Machine-learning estimates for real and hypothetical materials

When Cu2GeO4 (#111) is calculated with ML-DFT (r2SCAN), the maximum on-site magnetic moment is 0.6 μ_B.
When Ni4Ru3 (#139) is calculated with ML-DFT (r2SCAN), the maximum on-site magnetic moment is 0.8 μ_B.
When ZrInCo (#189) is calculated with ML-DFT (r2SCAN), the maximum on-site magnetic moment is 1.3 μ_B.
We ran ML-DFT (r2SCAN) on KEuCo4P4 (#65) and found that its maximum on-site magnetic moment is 7 μ_B.
When Mn3Ti3S8 (#187) is calculated with ML-r2SCAN+D4, the maximum on-site magnetic moment is 4 μ_B.
We ran ML-DFT (r2SCAN) on orthorhombic YNiO3 and found that its maximum on-site magnetic moment is 1.0 μ_B.
When CuNiO2 (#12) is calculated with ML-r2SCAN+U, the maximum on-site magnetic moment is 1.7 μ_B.
When HfCrSi6 (#123) is calculated with ML-DFT (r2SCAN), the maximum on-site magnetic moment is 1.6 μ_B.